Estimated by a model fitted to DFT

Task: estimate the ML-r2SCAN+rVV10 result for I-42d AgAlTe2(101) on R-3c InF3(01-12).
Answer: work of separation 1.1 J/m²

Task: estimate the ML-r2SCAN+rVV10 result for tetragonal TiGa3 (101) deposited on hexagonal Ru (0001).
Answer: work of separation 4.2 J/m²

Task: estimate the ML-r2SCAN+rVV10 result for Pmmn Cu3Ge(100) on P42/mnm CrO2(101).
Answer: work of separation 1.6 J/m²

Task: estimate the ML-r2SCAN+rVV10 result for rhombohedral RbTbSe2 (10-14) deposited on cubic PbTe (110).
Answer: work of separation 0.4 J/m²

Task: estimate the ML-r2SCAN+rVV10 result for Fm-3m Pb(111) on Pnma CoB(001).
Answer: work of separation 2.4 J/m²

Q: What does ML-r2SCAN+rVV10 give for I4/mmm NbGa3(101) on I4/mmm WSi2(110)?
A: The work of separation is 3.3 J/m².

Task: estimate the ML-r2SCAN+rVV10 result for hexagonal InN (11-20) deposited on cubic InAs (110).
Answer: work of separation 1.3 J/m²

Q: What does ML-r2SCAN+rVV10 give for trigonal Ac2O3 (01-11) deposited on rhombohedral Al2O3 (01-12)?
A: The work of separation is 1.6 J/m².

Q: What does ML-r2SCAN+rVV10 give for Ca(111) on RuB2(110) (ruthenium diboride structure) (remark: this method has passed no lab check, and failed one on pairs that react)?
A: The work of separation is 2.6 J/m².

Q: What does ML-r2SCAN+rVV10 give for Cmcm HfGe2(021) on Pm-3m YPt3(110)?
A: The work of separation is 3.9 J/m².

Task: estimate the ML-r2SCAN+rVV10 result for rhombohedral Mo3Te4 (01-12) deposited on trigonal Ni2In3 (01-11).
Answer: work of separation 0.8 J/m²

Task: estimate the ML-r2SCAN+rVV10 result for orthorhombic Nb3B4 (101) deposited on rhombohedral HgIn (01-12).
Answer: work of separation 2.4 J/m²

Task: estimate the ML-r2SCAN+rVV10 result for tetragonal ZnP2 (001) deposited on cubic KCl (100).
Answer: work of separation 0.2 J/m²

Q: What does ML-r2SCAN+rVV10 give for cubic HfRu (100) deposited on cubic LaSe (100)?
A: The work of separation is 2.6 J/m².

Task: estimate the ML-r2SCAN+rVV10 result for a Rh (001)/GeO2 (101) (rutile type) stack (remark: this method failed a lab check: a work of adhesion's change between two substrates).
Answer: work of separation 2.2 J/m²

Task: estimate the ML-r2SCAN+rVV10 result for P-3m1 SnSe2(0001) on P-6m2 GaSe(0001).
Answer: work of separation 0.3 J/m²

Task: estimate the ML-r2SCAN+rVV10 result for hexagonal ZnO (0001)B deposited on cubic HfO2 (111).
Answer: work of separation 1.9 J/m²

Task: estimate the ML-r2SCAN+rVV10 result for Be(0001) on SrO(001) (rock salt structure) (remark: this method failed a lab check: a work of adhesion's change between two substrates).
Answer: work of separation 0.8 J/m²

Task: estimate the ML-r2SCAN+rVV10 result for P42/ncm AuI(001) on Pm-3m BaSnO3(100).
Answer: work of separation 0.5 J/m²

Q: What does ML-r2SCAN+rVV10 give for a RuAl (110)/Co-terminated FeSi-structured CoSi (111) stack (remark: this method has passed no lab check, and failed one on pairs that react)?
A: The work of separation is 3.8 J/m².

Q: What does ML-r2SCAN+rVV10 give for hexagonal Y5Ge3 (10-10) deposited on orthorhombic VB (111)?
A: The work of separation is 3.1 J/m².

Task: estimate the ML-r2SCAN+rVV10 result for Pm-3m MgAu(110) on Cmcm YGe(001).
Answer: work of separation 1.6 J/m²

Task: estimate the ML-r2SCAN+rVV10 result for P4/nmm Bi2OS2(001) on P63/mmc Al5C3N(0001).
Answer: work of separation 0.5 J/m²

Q: What does ML-r2SCAN+rVV10 give for Fm-3m TiC(100) on P4/nmm ThOTe(001) (remark: this method failed a lab check: work of separation)?
A: The work of separation is 0.4 J/m².